{"formula": "Ti4GaN2", "sg": "Cmcm", "xc": "ML-r²SCAN", "interband ε2 (0.5 eV)": 50}
{"formula": "Hf24Al8Cr3Fe", "sg": "P4mm", "xc": "ML-r²SCAN", "interband ε2 (0.5 eV)": 64}